# A fitted model's guesses for materials that may not exist

We ran an ML model of a dielectric-dependent hybrid with spin–orbit coupling on Ca₀.₅Sr₀.₅HfO₃/LaY₀.₅Al₀.₅O₃ (substrate: SrHfO₃(001)) (remark: this method failed a lab check) and found that its valence band offset of Sr₀.₅Ca₀.₅HfO₃ with respect to LaAl₀.₅Y₀.₅O₃ is -0.5 eV.

We ran an ML model of a dielectric-dependent hybrid with spin–orbit coupling on β-Al₀.₅In₀.₂₅Ga₁.₂₅O₃/β-In₀.₅Al₀.₅GaO₃ (substrate: β-Ga₂O₃(2̄01)) (remark: this method failed a lab check) and found that its valence band offset of β-Al₀.₅In₀.₂₅Ga₁.₂₅O₃ with respect to β-Al₀.₅In₀.₅GaO₃ is -0.3 eV.

We ran an ML model of a dielectric-dependent hybrid with spin–orbit coupling on β-Ga₁.₂₅Al₀.₇₅O₃/β-Al₀.₇₅In₀.₅Ga₀.₇₅O₃ (substrate: β-Al₁.₅In₀.₅O₃(010)) (remark: this method failed a lab check) and found that its valence band offset of β-Al₀.₇₅Ga₁.₂₅O₃ with respect to β-Al₀.₇₅In₀.₅Ga₀.₇₅O₃ is 0.0 eV.

When LaLuO3/SrSnO3 on AgTa0.25Nb0.75O3(001) is calculated with an ML model of a dielectric-dependent hybrid with spin–orbit coupling (remark: this method failed a lab check), the valence band offset of LaLuO₃ with respect to SrSnO₃ is 1.3 eV.

We ran an ML model of a dielectric-dependent hybrid with spin–orbit coupling on KNb₀.₅Ta₀.₅O₃/CaHfO₃ (substrate: CaZrO₃(001)) (remark: this method failed a lab check) and found that its valence band offset of KTa₀.₅Nb₀.₅O₃ with respect to CaHfO₃ is 0.4 eV.

We ran an ML model of a dielectric-dependent hybrid with spin–orbit coupling on PbGe₀.₇₅Ti₀.₂₅O₃/PbTiO₃ (substrate: LaScO₃(001)) (remark: this method failed a lab check) and found that its valence band offset of PbTi₀.₂₅Ge₀.₇₅O₃ with respect to PbTiO₃ is -0.2 eV.

When KTaO₃/Ca₀.₅Pb₀.₅Hf₀.₅Ti₀.₅O₃ (substrate: LSAT(001)) is calculated with an ML model of a dielectric-dependent hybrid with spin–orbit coupling (remark: this method failed a lab check), the valence band offset of KTaO₃ with respect to Ca₀.₅Pb₀.₅Hf₀.₅Ti₀.₅O₃ is -1.6 eV.

When PbSn₀.₇₅Zr₀.₂₅O₃/SrSn₀.₇₅Zr₀.₂₅O₃ (substrate: K₀.₅Na₀.₅Nb₀.₅Sb₀.₅O₃(001)) is calculated with an ML model of a dielectric-dependent hybrid with spin–orbit coupling (remark: this method failed a lab check), the valence band offset of PbZr₀.₂₅Sn₀.₇₅O₃ with respect to SrZr₀.₂₅Sn₀.₇₅O₃ is 1.3 eV.

When NaSbO₃/SrTi₀.₇₅Zr₀.₂₅O₃ (substrate: NdGaO₃(001)) is calculated with an ML model of a dielectric-dependent hybrid with spin–orbit coupling (remark: this method failed a lab check), the valence band offset of NaSbO₃ with respect to SrZr₀.₂₅Ti₀.₇₅O₃ is -0.9 eV.

We ran an ML model of a dielectric-dependent hybrid with spin–orbit coupling on β-Al₀.₂₅In₀.₂₅Ga₁.₅O₃/β-Al₀.₇₅In₀.₅Ga₀.₇₅O₃ (substrate: β-In₀.₅Ga₁.₅O₃(2̄01)) (remark: this method failed a lab check) and found that its valence band offset of β-Al₀.₂₅In₀.₂₅Ga₁.₅O₃ with respect to β-Al₀.₇₅In₀.₅Ga₀.₇₅O₃ is -0.1 eV.

We ran an ML model of a dielectric-dependent hybrid with spin–orbit coupling on LaScO₃/PbSn₀.₂₅Zr₀.₇₅O₃ (substrate: Sr₀.₅Pb₀.₅Hf₀.₇₅Ge₀.₂₅O₃(001)) (remark: this method failed a lab check) and found that its valence band offset of LaScO₃ with respect to PbZr₀.₇₅Sn₀.₂₅O₃ is -0.7 eV.

When BaTi₀.₇₅Hf₀.₂₅O₃/LaScO₃ (substrate: BaSnO₃(001)) is calculated with an ML model of a dielectric-dependent hybrid with spin–orbit coupling (remark: this method failed a lab check), the valence band offset of BaHf₀.₂₅Ti₀.₇₅O₃ with respect to LaScO₃ is 0.2 eV.